Estimated by a model fitted to DFT

- cubic BaMoO$_{3}$ (111)/Fe2P-type Pd$_{2}$Si (11$\bar{2}$1) stack: ML-r2SCAN+rVV10 work of separation per unit area 3.01 J m⁻²
- I4/mmm WSi2(001) on Pm-3n Cr3Si(111): ML-r2SCAN+rVV10 work of separation per unit area 4.99 J m⁻²
- Fm-3m Pd(111) on I-42d ZnSiAs2(100): ML-r2SCAN+rVV10 (remark: this method failed a lab check: work of separation) work of separation per unit area 2.6 J m⁻²
- α-Ga (111)/γ-Sr$_{2}$GeSe$_{4}$ (010) stack: ML-r2SCAN+rVV10 (remark: this method failed a lab check: work of separation) work of separation per unit area 0.71 J m⁻²
- orthorhombic SrSi$_{6}$N$_{8}$ (010)/trigonal SrMg$_{2}$Sb$_{2}$ (0001) stack: ML-r2SCAN+rVV10 work of separation per unit area 1.13 J m⁻²
- cubic V$_{3}$Sb (110)/hexagonal LaZn$_{5}$ (0001) stack: ML-r2SCAN+rVV10 work of separation per unit area 3.78 J m⁻²
- 4H SiC (11$\bar{2}$0)/rhombohedral Fe$_{2}$O$_{3}$ (01$\bar{1}$2) stack: ML-r2SCAN+rVV10 work of separation per unit area 3.5 J m⁻²
- hexagonal Tm (0001)/orthorhombic FeP$_{2}$ (010) stack: ML-r2SCAN+rVV10 (remark: this method failed a lab check: work of separation) work of separation per unit area 3.66 J m⁻²
- Fm-3m Pt(110) on F-43m ZnSe(100): ML-r2SCAN+rVV10 (remark: this method failed a lab check: work of separation) work of separation per unit area 1.94 J m⁻²
- hexagonal PbI$_{2}$ (0001)/hexagonal LaBr$_{3}$ (10$\bar{1}$0) stack: ML-r2SCAN+rVV10 work of separation per unit area 0.18 J m⁻²
- P6222 TaGe2(0001) on I-42d CuPN2(100): ML-r2SCAN+rVV10 (remark: this method failed a lab check: work of separation) work of separation per unit area 2.66 J m⁻²
- orthorhombic V$_{6}$Si$_{5}$ (010)/rhombohedral LiPb (10$\bar{1}$1) stack: ML-r2SCAN+rVV10 work of separation per unit area 1.81 J m⁻²
- SiO$_{2}$ (111) (α-cristobalite structure)–Fe (110) interface: ML-r2SCAN+rVV10 (remark: this method failed a lab check: a work of adhesion's change between two substrates) interface separation energy 1.21 J m⁻²
- P63/mmc Zr(0001) on Fm-3m Li2Se(110): ML-r2SCAN+rVV10 (remark: this method failed a lab check: work of separation) work of separation per unit area 1.21 J m⁻²
- A15 Cr$_{3}$Si (100)/cubic TaC (100) stack: ML-r2SCAN+rVV10 work of separation per unit area 3.77 J m⁻²
- cubic ZrB$_{12}$ (110)/cubic LaRh$_{2}$ (110) stack: ML-r2SCAN+rVV10 work of separation per unit area 4.18 J m⁻²